Machine-learning estimates, not calculations

| formula | space group | system | theory | result |
|---|---|---|---|---|
| InGaZnO4 | P2/m | nearest-neighbor pair of the In vacancy and a Ta atom occupying a Ga site, an ordered alloy | ML-HSE06 | binding energy, neutral complex from neutral partners 4.88 eV |
| alpha-Al2O3 | R-3c | In_Al substitution paired with a La atom occupying an Al site | ML-predicted HSE06 | stabilization energy of the pair in In_Al(0) + La_Al(+1) → In_Al–La_Al(+1) 0.24 eV |